Task: estimate the ML-r2SCAN result for the neutral V(Ni) defect in orthorhombic Ir3NiW4 (space group Pmm2).
Answer: change in total supercell magnetisation on introducing a vacancy 0.000 μB

Q: What does ML-r2SCAN with spin–orbit coupling give for monoclinic MoNb4O13 (space group P2_1/m)?
A: The SOC-induced valence-band spin splitting is 0.00 meV.

Q: What does ML-r2SCAN+U give for triclinic SrFe2P4O14 (space group P-1)?
A: The F_vib(200 K) is 83.5 meV per atom.

Task: estimate the ML-r2SCAN result for cubic ScInF6 (space group Fm-3m).
Answer: energy separation to the next conduction band 1.23 eV

Q: What does ML-r2SCAN+U give for triclinic Ni3Cs4O6 (space group P1)?
A: The predicted derivative of the band gap with respect to ln V is 0.34 eV.

Task: estimate the ML-r2SCAN+U shifted to the HSE06 gap result for NiSc2O4 (space group P21/c).
Answer: static refractive index n(0) 2.05

Task: estimate the ML-DD-r2SCANH with spin-orbit coupling result for trigonal CaBa2AsP (space group P3_121).
Answer: DD-r²SCANH E_g(min. direct) − E_g(fundamental) 0.007 eV

Q: What does ML-r2SCAN with HSE06 band edges give for the Al(P) defect in orthorhombic AlMg3P3 (space group Pnma) (in the growth that favours it most) (remark: further charges may be stable)?
A: The defect formation energy of the +2 charge state for E_F at the valence band edge is 1.38 eV.

Q: What does ML-r2SCAN+rVV10 shifted to the HSE06 gap give for tetragonal Ga2InAl3S9 (space group P-42m)?
A: The ideal solar cell efficiency for a 0.5 μm thick absorber with direct absorption only is 1.7 %.

Q: What does ML-r2SCAN give for orthorhombic Pd5Sn3Ni8 (space group Pmmn)?
A: The average interband contribution to Im(ε) in the 800–2500 nm range is 47.4.

Task: estimate the ML-r2SCAN+U result for a monoclinic Mn3ZnO6(001) slab (space group P2_1/c).
Answer: mean in-plane tensile surface stress -0.62 N/m

Task: estimate the ML-r2SCAN result for Ca4Tb2Ni3Ge12Pt9 (space group P-4m2).
Answer: E_coh (SOC) 4.86 eV atom⁻¹

Task: estimate the ML-r2SCAN result for cubic Ga5La3O12 (space group Ia-3d).
Answer: transverse elastic wave velocity v_t 3.45 km/s

Task: estimate the ML-r2SCAN result for triclinic Cu4O9V2 (space group P-1).
Answer: predicted slope of the minimum direct gap vs. ln(V/V_0) 0.40 eV

Task: estimate the ML-r2SCAN with HSE06's shift result for melt-quenched amorphous (Si0.52Hf0.48)O2 (remark: a learned potential made the glass; this method failed a lab check).
Answer: n (λ = 633 nm) 1.746

Task: estimate the ML-r2SCAN result for Sr2GaRuO6 (space group Fm-3m) (at 300 K).
Answer: percent of heat-carrying phonon scattering due to four-phonon processes 19.4

Task: estimate the ML-r2SCAN+rVV10 result for orthorhombic PdAgTl2S4 (space group Fddd).
Answer: elastic modulus c66 13.8 GPa

Q: What does ML-r2SCAN shifted to the HSE06 gap with spin–orbit coupling give for orthorhombic Al3MgI2ClO12 (space group Cmce)?
A: The static refractive index n(0) is 1.86.

Q: What does ML-r2SCAN+rVV10 give for Ir(001) on a K-terminated cubic perovskite-structured KMgF3(001) substrate?
A: The vertical distance across the interface is 3.17 Å.

Task: estimate the ML-r2SCAN result for trigonal PtCo7 (space group P3_1).
Answer: ε_2^inter(1.25 eV) 35.9

Q: What does ML-r2SCAN give for tetragonal Ir4ZnTi3S12 (space group P4mm)?
A: The bulk-to-shear modulus ratio is 2.22.

Task: estimate the ML-r2SCAN result for Hf4TaIn (space group F-43m).
Answer: average interband contribution to Im(ε) in the 800–2500 nm range 47.4

Task: estimate the ML-r2SCAN result for cubic TaLuSr2O6 (space group Fm-3m).
Answer: I_IR of the strongest band 4043 km/mol

Task: estimate the ML-r2SCAN+rVV10 result for monoclinic Mg4BAsSe4 (space group Cm).
Answer: F_vib(100 K) 38.6 meV per atom